# Output of a DFT surrogate for possibly hypothetical materials (not calculations)

When the (010) face of Li2Er2B2SeO10 (space group P21/c) is calculated with ML-r2SCAN meta-GGA (remark: 4f levels left out), the ionization energy is 6.38 eV.